We used a machine-learned model to estimate what the named method would give for every value below; these are not calculations or measurements. Some random noise has been added.

In surrogate hybrid DFT (HSE06), the pair binding energy (neutral pair from neutral constituents, positive means attraction) associated with the Ag–Mo complex (Ag_{i}–Mo_{i}) in AlAs is 0.1 eV.
If surrogate DFT (r2SCAN) is used for a substitutional As atom at the interface between cadmium and silicon(001) (remark: an idealized interface), the resulting minimum segregation energy (interface minus semiconductor interior, at the most favourable site) is -1.14 eV.
Result for La on Si's site next to Sb on Ge's site in zinc-blende SiGe (F-43m, an ordered alloy), surrogate hybrid DFT (HSE06) level, E_bind (neutral pair from neutral constituents, positive if bound): about 1.8 eV.
The surrogate hybrid DFT (HSE06) result for the interstitial detachment energy (cost of moving the added interstitial far from the cluster, all species neutral) of interstitial Pd added to a vacancy decorated with one Ga on adjacent substitutional sites in diamond cubic elemental silicon is about 3.8 eV.
Checked the surrogate DFT (r2SCAN) dopant segregation energy (best interface site relative to the semiconductor interior, negative if the interface is preferred) for the Nb3Ga/silicon(111) heterointerface hosting an interstitial Pt atom (remark: an idealized interface) and got -2.7 eV.
Density functional theory with surrogate DFT (r2SCAN) puts the segregation energy per dopant atom for Bi on a host lattice site where a-Ga0.7La0.3O1.5 meets silicon(001) (remark: an idealized interface; a learned potential made the glass) at -0.4 eV.
Surrogate hybrid DFT (HSE06) puts the binding energy (positive if they attract) (between neutral defects) for a pair made of arsenic on the carbon site and nitrogen on the carbon site in 4H-SiC at 1.6 eV.
Estimated binding energy (positive if they attract) (between neutral defects) for a complex of interstitial Ag and interstitial Co in aluminum nitride (surrogate hybrid DFT (HSE06)): 1.0 eV.
Entry for the Sn_Si substitutional defect where Lu5Si3 meets silicon(001) (remark: an idealized interface): surrogate DFT (r2SCAN) solute segregation energy (energy with the dopant at its preferred interface site less that with it in the semiconductor) = -0.3 eV.
Within surrogate hybrid DFT (HSE06), the incremental binding energy (separate cluster and interstitial minus the combined complex, all neutral) for a complex of one vacancy and one Be on adjoining lattice sites in diamond cubic Si (Fd-3m) after capturing an interstitial B atom comes to 5.4 eV.
Here the energy of segregation (dopant at the optimal interface site minus dopant in the semiconductor) for the a-Ba0.8La0.2O1.1/silicon(001) interface with an interstitial Fe atom (remark: an idealized interface; a learned potential made the glass) is given by surrogate DFT (r2SCAN) as -0.22 eV.
The short answer is that the surrogate r²SCAN+rVV10 work of separation (relaxed separated slabs minus the joined interface, per unit area, with the impurity on its preferred side) for palladium silicide (11-21) (Fe2P structure) coated with tungsten(110), with 7.5e14 atoms/cm² of F at the boundary (remark: this method has passed no lab check, and failed one on pairs that react) is about 0.97 J/m2.
If surrogate DFT (r2SCAN) is used for Ni at an interstitial site at the junction of a-Al2O3 and silicon(001) (remark: an idealized interface; a learned potential made the glass), the resulting interfacial segregation energy (energy at the preferred interface site, taking the semiconductor interior as zero) is 0.0 eV.
Surrogate hybrid DFT (HSE06) | a vacancy–sodium defect pair (Vac_Te–Na_Zn) in zinc-blende ZnTe | binding energy (> 0 is attractive) for neutral pair from neutral constituents | 2.6 eV
In this work, the binding energy of the complex (energy released on pairing) for neutral defects for the Re-Sb pair (ReGe–SbGe) in diamond-cubic germanium (Fd-3m) at the surrogate hybrid DFT (HSE06) level is 1.6 eV.
